Surrogate-model predictions

compound; system; theory; result
β-Ga2O3; Cl_O-P_O pair; surrogate HSE06; binding energy (positive if they attract) (Cl_O(+1) + P_O(-1) → Cl_O–P_O(0)) 0.5 eV
fluorite CaF2; Sc on Ca's site next to interstitial O; ML-predicted HSE06; binding energy (attraction positive) for Sc_Ca(+1) + O_i(-1) → Sc_Ca–O_i(0) 0.78 eV
alpha-SnO; Ba on Sn's site next to N on O's site; surrogate HSE06; binding energy (positive if they attract) (between neutral defects) 0.16 eV
2H-AlN; nearest-neighbor pair of interstitial Co and a Be_Al substitution; ML-predicted HSE06; fixed-charge binding energy for Be_Al(-1) + Co_i(+2) → Be_Al–Co_i(+1) 2.03 eV